Estimates, from a fitted model

Columns: ML-estimated average volume per atom [Å³]; ML-estimated Debye temperature [kelvin]; ML-estimated melting point [K]
Fe3.94Ge0.06N0.95, 11.01 290 1317
Cs0.9Rb0.1ClO4, 19.15 180 516
Ga3TaCa3Ge2O14, 12.67 390 1699
monoclinic Co3H2C3Cl3 (P2_1/c), 14.83 260 624
AlNaZnS3, 21.5 310 1206
In0.6Cr0.4AgSe2, 23.3 170 1117
SrRh4O4, 12.35 390 1575
SnAg2CdSe4, 27.4 170 1084
NbLiN2, 10.52 540 1721
Cu17Zn12O29, 10.87 360 1533
Pr2I3N, 33.0 150 1263
W2YC2, 13.73 380 2664
Sr3Fe2Se2Pb2O5, 18.20 250 1541
PtNi2Ag3O6, 11.92 260 1299
Bi2KNF4, 17.14 210 885
NaBa4Ge3ClO10, 17.79 320 1666
Ir2LaP2, 17.38 300 2034
CuNaAsH2O5, 10.79 390 888
FeBaSO, 20.6 280 1670
monoclinic Ga6SrH8S14 (P2_1/c), 19.70 260 770
Na5Te2Cl, 28.5 230 1145
SrGeAs2, 26.0 230 1229
SnBe2O4, 9.38 670 1988
MgCs2Si3Se8, 30.3 160 952
MoTaSr2O6, 12.91 450 2389
CsSb3Se5, 30.9 150 844
hexagonal Ru2K3Br9 (P6_3/mmc), 30.1 130 679
In2C2O7, 11.28 420 1365
In6.8875K1.25O15Pb3.5Tm0.3625, 14.58 290 1515
Pt8Cr, 14.80 260 1831
Na2Sb8O13, 16.92 240 920
GdKSe2, 29.4 230 1685